glassy Ge27Sb20Te16S37 by ML-HSE06 hybrid DFT (remark: a learned potential made the glass) => estimated gap without tail states 1.71 eV
glassy (Al2O3)0.342(La2O3)0.325(SiO2)0.333 by ML-HSE06 hybrid DFT (remark: a learned potential made the glass) => estimated gap with tail states 5.45 eV
glassy Si0.74La0.26O0.974N0.597 by ML-HSE06 hybrid DFT (remark: a learned potential made the glass) => estimated gap with tail states 4.35 eV
amorphous Ti69Te31 oxynitride with 25% N by ML-r2SCAN meta-GGA (remark: a learned potential made the glass) => estimated gap with tail states 1.88 eV